Surrogate-model predictions for known or invented materials (not simulated directly):

Calculations on bilayer Cd(OH)2 with ML-r2SCAN+rVV10 (remark: this method failed a lab check) yield a work of adhesion (Wad) of 0.549 J m-2.